| Formula | Space group | Method | Long-wavelength limit of the optical refractive index n_∞ |
|---|---|---|---|
| PaSF₄ | P6₃/m, #176 | ML-r²SCAN+rVV10 shifted to the HSE06 gap | 1.94 |